# Machine-learning estimates for materials that may not exist (not simulated directly)

According to ML-DFT (r2SCAN), Pt$_3$Zn$_2$ (No. 64) has a plasma frequency ω$_p$ of 4.9 eV.
At the ML-DFT (r2SCAN) level, Ge$_4$Mg$_3$Mn$_7$ (No. 12) shows a plasma frequency ω$_p$ of 1.9 eV.
At the ML-DFT (r2SCAN) level, Al$_3$C$_3$Hf$_2$U$_4$ (No. 15) shows a plasma frequency ω$_p$ of 1.5 eV.
According to ML-DFT (r2SCAN), Al$_9$Co$_8$Ti$_{13}$ (No. 160) has a plasma frequency ω$_p$ of 0.9 eV.
According to ML-DFT (r2SCAN), MgSc4Ta2Pb3Au4 (Cmmm) has a plasma frequency ω$_p$ of 3.2 eV.
At the ML-DFT (r2SCAN) level, HgPd$_6$Te$_2$ (No. 107) shows a plasma frequency ω$_p$ of 3.8 eV.
According to ML-DFT (r2SCAN), Sc2AgSn3 (C2/c) has a plasma frequency ω$_p$ of 3.2 eV.
According to ML-DFT (r2SCAN), CaLaTi4Sn2 (I41md) has a plasma frequency ω$_p$ of 1.6 eV.